Rough figures, taken from calculations and perturbed at random.

Approximate DFT (r2SCAN) | the Si<sub>0.5</sub>Ge<sub>0.5</sub>/Si(110) heterostructure with an interfacial Ge or Si atom replaced by Be (areal density 0.6 × 10¹⁴ cm⁻²) (remark: the alloy is an ordered stand-in) | segregation energy (from the interior of Si) | about -0.6 eV
Here the segregation energy (from the interior of InP) for Ge in place of Al or In at the interface of In0.5Al0.5As on InP(001) (1.43×10¹⁴ per cm²) is given by approximate hybrid DFT (HSE06) as about -0.10 eV.
Note that the approximate hybrid DFT (HSE06) segregation energy (from the interior of In0.5Ga0.5P) for Bi in place of P at the interface of In0.5Al0.5P on In0.5Ga0.5P(001) (1.55×10¹⁴ per cm²) is about -0.03 eV.
When Al- or Ga-site Mn at the AlAs-on-GaAs(001) interface (areal density 1.56 × 10¹⁴ cm⁻²) is treated with approximate DFT (r2SCAN), the segregation energy (from the interior of AlAs) is -0.1 eV.
